Surrogate-model predictions

At the ML-estimated HSE level, a Ti–La defect pair (Ti_Si–La_Si) in 3C-silicon carbide (remark: shallow levels aren't counted) shows a (-1/0) CTL above the VBM of 0.92 eV.